Estimated by a model fitted to DFT

2H-tungsten disulfide (P6_3/mmc, #194), Li_i–W_i center / estimated HSE (remark: shallow levels aren't counted) / ε(0/1+) − E_v 0.85 eV
m-hafnium oxide, Cd_Hf–Mn_i center / ML-HSE (remark: shallow levels aren't counted) / acceptor ionization energy (1-/0) 3.32 eV
4H-silicon carbide (P6_3mc, #186), Pd_Si–Si_C center / estimated HSE (remark: shallow levels aren't counted) / ε(0/1+) − E_v 0.88 eV
bixbyite indium oxide, Mo_In–N_i center / ML-predicted HSE (remark: shallow levels aren't counted) / ε(2+/4+) − E_v 0.53 eV